Within ML-r²SCAN, hafnium tin carbide (Hf2SnC3) (P-3m1) is found to have a phonon-limited resistivity at 300 K of 30.8 μΩ cm. Mg4In5Ga2Ni2 intermetallic (Fd-3m) was studied in ML-PBEsol + SOC, where its phonon-limited resistivity at 300 K equals 20.2 μΩ cm. YTi2Rh2 intermetallic (I4/mmm) was studied in ML-r²SCAN, where its phonon-limited resistivity at 300 K equals 44.6 μΩ cm. Within ML-r²SCAN, C10 Pa1 Ru3 Si1 (Pm-3m) is found to have a phonon-limited resistivity at 300 K of 56 μΩ cm. Y3RuPd5 (P1) was studied in ML-r²SCAN, where its phonon-limited resistivity at 300 K equals 38.6 μΩ cm. Y2Si13Ge3Rh6 (R3m) was studied in ML-r²SCAN, where its phonon-limited resistivity at 300 K equals 64 μΩ cm. Within ML-r²SCAN, iron nickel nitride (Fe3NiN) (Pm-3m) is found to have a phonon-limited resistivity at 300 K of 59 μΩ cm. cobalt silicide (CoSi4) (P-3m1) was studied in ML-r²SCAN, where its phonon-limited resistivity at 300 K equals 12.9 μΩ cm. Within ML-r²SCAN, titanium cobalt silicide (TiCoSi) (Pnma) is found to have a phonon-limited resistivity at 300 K of 93 μΩ cm. Within ML-r²SCAN, TiFePt4 (Pmmm) is found to have a phonon-limited resistivity at 300 K of 15.9 μΩ cm. Within ML-r²SCAN, DyZr2Ru2Rh intermetallic (P4/mmm) is found to have a phonon-limited resistivity at 300 K of 10.4 μΩ cm. Within ML-r²SCAN, beryllium gallium nickel boride (BeGa2Ni8B4) (Cmcm) is found to have a phonon-limited resistivity at 300 K of 28.2 μΩ cm. Within ML-r²SCAN, strontium platinum germanide (Sr2Pt5Ge4) (Fmmm) is found to have a phonon-limited resistivity at 300 K of 66 μΩ cm. Within ML-r²SCAN, Zr9PC5N (C2/m) is found to have a phonon-limited resistivity at 300 K of 38.7 μΩ cm. Zr15Mn3In3Sn2 (Pnma) was studied in ML-GGA-PBEsol, where its phonon-limited resistivity at 300 K equals 224 μΩ cm. Within ML-GGA-PBEsol, Y9Sc6Al11In9 (C2/m) is found to have a phonon-limited resistivity at 300 K of 105 μΩ cm.